Estimated by a model fitted to DFT

ML-HSE06 gives B on In's site next to Sn on In's site in zinc-blende InP (space group F-43m) a binding energy associated with B_In(0) + Sn_In(+1) → B_In–Sn_In(+1) of -0.03 eV.
ML-estimated HSE06 predicts that the Fe_Ga-Sr_Ga complex in β-Ga2O3 has a complex binding energy with E_F at the host's own trapped hole's level of 0.21 eV.
estimated HSE06 predicts that the 1NN complex of S occupying one C site with the P-on-Si substitution in 3C-SiC has a binding energy of the complex formed via P_Si(+1) + S_C(+2) + 2 e⁻ → P_Si–S_C(+1) of -0.18 eV.
ML-predicted HSE06 gives B on Hf's site next to Li on Zr's site in Hf0.5Zr0.5O2 in hafnia's polar orthorhombic form, with Hf and Zr in alternate (001) planes a complex binding energy for total charge 0 of 1.46 eV.
ML-predicted HSE06 gives the Te_O-Cr_i pair in α-quartz SiO2 a pair binding energy (Te_O(+1) + Cr_i(+2) → Te_O–Cr_i(+3)) of -0.9 eV.
ML-HSE06 predicts that interstitial F next to interstitial In in bixbyite In2O3 (space group Ia-3) has a complex binding energy with E_F at the host's own trapped hole's level of 0.5 eV.
ML-predicted HSE06 gives an Al_O substitution next to Fe substituting for Al in α-Al2O3 an energy lowering upon pairing, Al_O(0) + Fe_Al(-1) → Al_O–Fe_Al(-1) of 2.05 eV.
ML-HSE06 gives the As_O substitutional defect and Ge occupying one Zr site side by side in monoclinic ZrO2 an association energy for As_O(+5) + Ge_Zr(0) → As_O–Ge_Zr(+5) of 1.93 eV.
ML-predicted HSE06 gives a single O atom replacing N with As on the N sublattice as its nearest neighbour in cubic BN a binding energy (positive if they attract) (Fermi level at the conduction band's bottom) of 0.94 eV.
ML-estimated HSE06 predicts that a complex of a single Mg atom replacing Mo and interstitial H at nearest-neighbour separation in bulk 2H-MoS2 has a binding energy (positive if they attract) (Fermi level at mid-gap) of 1.43 eV.
ML-estimated HSE06 gives a complex of one P atom in place of a host Ge atom and the Co-on-Ge substitution at nearest-neighbour separation in germanium an energy gain upon Co_Ge(0) + P_Ge(+1) → Co_Ge–P_Ge(+1) of 0.29 eV.
ML-predicted HSE06 predicts that aluminum at a hafnium site next to a B_Hf substitution in monoclinic HfO2 (space group P21/c) has a binding energy (positive if they attract) (between neutral defects) of 1.5 eV.